{"compound": "Ca-terminated CaZrO3(010) covered by Al3Sc(111)", "method": "ML-r2SCAN+rVV10", "remark": "this method failed a lab check", "ideal work of separation (W_sep) [J m⁻²]": 1.17}
{"compound": "BaO(110) covered by Pt(001)", "method": "ML-r2SCAN+rVV10", "remark": "this method failed a lab check", "ideal work of separation (W_sep) [J m⁻²]": 1.76}